Predictions of a model fitted to DFT for known or invented materials.

When Y₆Cr₂Co₆SnGe₃ [C2/m] is calculated with ML-r²SCAN, the imaginary dielectric function ε2(633 nm) is 19.8.
When Zr₂AlFeIr₂ [P2₁/m] is calculated with ML-r²SCAN, the imaginary dielectric function ε2(633 nm) is 24.1.
When Hf₄BN₃ [I4/mmm] is calculated with ML-r2SCAN+rVV10, the imaginary dielectric function ε2(633 nm) is 7.2.
When BaNiP3 [P-1] is calculated with ML-r²SCAN, the imaginary dielectric function ε2(633 nm) is 9.3.
We ran ML-r²SCAN on Sr₂AuIr₃Ti₄ [P4̄m2] and found that its imaginary dielectric function ε2(633 nm) is 17.3.
We ran ML-r²SCAN on CaMgRhIn₂ [Imm2] and found that its imaginary dielectric function ε2(633 nm) is 13.4.
We ran ML-r²SCAN on Zr₂AlGa₃ [Cm] and found that its imaginary dielectric function ε2(633 nm) is 21.7.
When Cu₃Sb [Pmmn] is calculated with ML-r²SCAN, the imaginary dielectric function ε2(633 nm) is 29.5.